Rough figures, taken from calculations and perturbed at random

approximate DFT-HSE06 predicts that the arsenic–oxygen complex (As_Si–O_i) in zinc-blende Si0.5Ge0.5 (space group F-43m) (ordered alloy structure) (remark: As_Si–O_i(+1) can rearrange into a lower defect) has a binding energy for Fermi energy at the valence band edge (positive if bound) of 0.36 eV. approximate DFT-HSE06 predicts that a substitutional arsenic impurity (As_C) in cubic diamond (carbon) has an ε(1+/0) − E_v of 4.93 eV.